Properties predicted by machine learning:

With ML-RPBE, we obtain for the (110) facet of cubic Co$_3$ScN [Pm-3m] an E$_{ads}$(N) from RPBE of -1.1 eV.

Calculations on a Si$_{1-x}$Ge$_x$ (x = 0.75)/MgS$_{1-x}$Se$_x$ (x = 0.5) heterostructure (substrate: GaAs(001)) with ML-HSE06 + spin-orbit coupling (remark: this method failed a lab check) yield a conduction band offset of MgS$_{0.5}$Se$_{0.5}$ with respect to Si$_{0.25}$Ge$_{0.75}$ of 0.3 eV.